Within ML-r²SCAN+rVV10 with HSE06 band edges, a film of cubic ZnS(110) on antifluorite K2Te(110) is found to have a barrier height for electrons going from K2Te to ZnS of 0.23 eV.
Within ML-r²SCAN+rVV10, orthorhombic RbO(011) covered by hexagonal WN(10-10) is found to have a d_min (film–substrate) of 3.20 Å.
monoclinic LaMoO4Br (No. 12) was studied in ML-r²SCAN shifted to the HSE06 gap, where its direct absorption onset at α = 10 μm⁻¹ equals 4.48 eV.
Within ML-r²SCAN+rVV10, Cu4Tl(CN2)2(NH2) (Cmm2) is found to have a crystal binding energy relative to isolated atoms of 4.45 eV/atom.
Within ML-r2SCAN, a (101)-oriented surface of monoclinic Sr2FeAuO6 (No. 12) (from the bulk band edges) is found to have an EA of 4.42 eV.
tetragonal CaMnC (No. 129) was studied in ML-r2SCAN, where its bandwidth of hyperbolic dispersion equals 0.000 eV.
hexagonal Cu2ZnAl2 (No. 194) was studied in ML-r2SCAN, where its mass per unit volume equals 5.75 g/cm^3.
Within ML-r2SCAN, orthorhombic YSc2Al2Pt2Au (No. 63) is found to have a DOS at EF with SOC of 0.546 per eV per atom.
orthorhombic Ti2Al5Co3NiIr3 (No. 74) was studied in ML-r2SCAN, where its slope of ln(magnetic moment) vs. ln(volume) equals 2.11.
monoclinic MgFeSi2O6 (No. 15) was studied in ML-r²SCAN+U, where its vibrational free energy at 200 K equals 82.0 meV per atom.
Within ML-r2SCAN, hexagonal Na7O (No. 187) is found to have a ρ·λ of 24.5 ×10⁻¹⁶ Ω m².
triclinic Mn10H9I3O2 (No. 2) was studied in ML-r²SCAN+rVV10 shifted to the HSE06 gap, where its n(0) equals 2.26.
triclinic ordered In0.5Ga0.5NbO4 (No. 2) was studied in ML-r²SCAN+SOC, where its linear spin-splitting coefficient for holes equals 0.0000 eV Å.
hexagonal TiTaPbN (No. 187) was studied in ML-r2SCAN, where its elastic constant C13 equals 110 GPa.
ScV3Mn8 (Cm) was studied in ML-r2SCAN, where its saturation magnetization equals 0.162 T.
Within ML-r2SCAN, Zr12Mn7Ga32Pd7 (C2/m) is found to have a first (lowest) plasmon energy of 15.5 eV.
orthorhombic HfRu6Sc6 (No. 44) was studied in ML-r2SCAN, where its elastic constant C66 equals 43.9 GPa.
Within ML-r2SCAN, Si5Sb2Te3Se6 (Cm) (at 300 K) is found to have a τ_median of heat-conducting phonons of 12.2 ps.
orthorhombic Ba5Zr15SeO38 (No. 63) was studied in ML-r2SCAN, where its Eg (r2SCAN, no SOC) equals 3.36 eV.
triclinic NiNb2Te2O10 (No. 2) was studied in ML-r²SCAN+U shifted to the HSE06 gap, where its Abbe value equals 22.2.
trigonal Ac3Sc2CrO9 (No. 164) was studied in ML-r2SCAN, where its electron effective mass for density of states calculations equals 2.06 m_e.
Within ML-r2SCAN, monoclinic La3CuSn3 (No. 12) is found to have an interband imaginary permittivity ε″ at 0.5 eV of 35.8.
monoclinic KSr4F10 (No. 12) was studied in ML-r²SCAN shifted to the HSE06 gap, where its direct absorption onset at α = 1 μm⁻¹ equals 2.88 eV.
triclinic RbZn2VMoO8 (No. 2) was studied in ML-r²SCAN+SOC, where its energy separation of the spin-split conduction bands equals 0.0 meV.